Within ML-DFT (r2SCAN), BiCa2SbO6 (R3, #146) (remark: without LO-TO splitting) is found to have a highest zone-center phonon of 655 cm-1.
TaY2O3 (R3, #146) was studied in ML-DFT (r2SCAN) (remark: without LO-TO splitting), where its highest zone-center phonon equals 561 cm-1.
Sr2Ta2O7 (Cmcm, #63) was studied in ML-hybrid DFT (HSE06) (remark: without LO-TO splitting), where its highest zone-center phonon equals 904 cm-1.
Within ML-r²SCAN+rVV10, Hf2Pb6C4O3 (Cmc21) (remark: without LO-TO splitting) is found to have a highest zone-center phonon of 1082 cm-1.
Mg2Be7CoRu2 (C2/m, #12) was studied in ML-DFT (r2SCAN) (remark: without LO-TO splitting), where its highest zone-center phonon equals 681 cm-1.
SrZnMnTe3 (Cmcm, #63) was studied in ML-r²SCAN+rVV10 (remark: without LO-TO splitting), where its highest zone-center phonon equals 194 cm-1.
MoO(SO4) (P21/m, #11) was studied in ML-r²SCAN+U (remark: without LO-TO splitting), where its highest zone-center phonon equals 1209 cm-1.
Within ML-HSEsol, Li2Zr3Pd2AuIn3 (Imm2, #44) (remark: without LO-TO splitting) is found to have a highest zone-center phonon of 394 cm-1.